At the ML-RPBE level, a (010)-oriented surface of NbTe (space group Cmcm) shows an energy of chlorine adsorption with the revised Perdew–Burke–Ernzerhof (RPBE) functional of -0.92 eV. At the ML-r2SCAN with HSE06's shift level, amorphous P32Si68 (remark: a learned potential made the glass; this method failed a lab check) shows a predicted Tauc bandgap E$_{g}$ of 1.43 eV.